Estimates, from a fitted model

# ML-estimated thermal conductivity [W/(m K)]; ML-estimated volume per atom [Å³/atom]; ML-estimated incompressibility [gigapascals]
Ca0.1Mg0.9S, 4.0 18.26 73
Sn9Be3As10, 2.7 24.3 55
Gd2Hf2Se7, 0.9 24.6 65
ZnNb2Se6, 2.2 22.5 43
Mg3Sb0.2488As0.7462Bi0.995Te0.01, 1.2 25.1 47
Mg2KP3O10, 2.1 12.68 62
Sr2Mg0.2TlCu0.8O5.24, 1.8 14.10 110
Sn3CsLa, 8 36.0 30
Ca0.9576Sr0.0504Mg0.984Fe0.005Mn0.003C2O6, 5.2 10.68 100
Y5As4S, 17 23.7 80
Ga2ZnSiSb4, 9 27.7 58
Cd0.84Be0.034Hg0.006Sr0.12S, 1.8 24.6 58
CdSr2Se3, 1.2 28.2 46
FeEr6Se2, 1.2 24.0 66
Cd2Ge, 12 22.7 59
Zr3Sr4As6S19, 0.9 23.5 35